formula	method	electron barrier [eV]
Au(111) on top of CaO(001)	ML-r2SCAN+rVV10 with HSE06 band edges	3.63